Values estimated by a neural network for real and hypothetical materials:

Sr5Si3 on 3C-SiC(110) by ML-r2SCAN with HSE06 band edges (remark: this method failed a lab check) => n-type barrier height 0.61 eV
Ca5Si3 on β-Ga2O3(-201) by ML-r2SCAN with HSE06 band edges (remark: this method failed a lab check) => n-type barrier height -0.19 eV
Ru<sub>2</sub>P/GaAs(110) by ML-r2SCAN with HSE06 band edges (remark: this method failed a lab check) => n-type barrier height 0.51 eV
Ti<sub>2</sub>Ga/Si(111), with interfacial H by ML-r2SCAN with HSE06 band edges (remark: this method failed a lab check) => n-type barrier height 0.32 eV
Ca2N on InAs(001) by ML-r2SCAN with HSE06 band edges (remark: this method failed a lab check) => n-type barrier height -0.68 eV
ErAu<sub>2</sub>/Si(111), with interfacial Hf by ML-r2SCAN with HSE06 band edges (remark: this method failed a lab check; 4f levels left out) => n-type barrier height 0.36 eV
WN on α-Ga2O3(11-20) by ML-r2SCAN with HSE06 band edges (remark: this method failed a lab check) => n-type barrier height 0.53 eV
ScNiGa<sub>2</sub>/ZnO(000-1) by ML-r2SCAN with HSE06 band edges (remark: this method failed a lab check) => n-type barrier height -0.02 eV
Pd3P on GaSb(001) by ML-r2SCAN with HSE06 band edges (remark: this method failed a lab check) => n-type barrier height 0.41 eV
LaCu2 on 3C-SiC(001) by ML-r2SCAN with HSE06 band edges (remark: this method failed a lab check) => n-type barrier height 0.50 eV
ScIn<sub>3</sub>/O-terminated diamond(100) by ML-r2SCAN with HSE06 band edges (remark: this method failed a lab check) => n-type barrier height 3.54 eV
Pd<sub>5</sub>B<sub>2</sub>/BeTe(001) by ML-r2SCAN with HSE06 band edges (remark: this method failed a lab check) => n-type barrier height 1.84 eV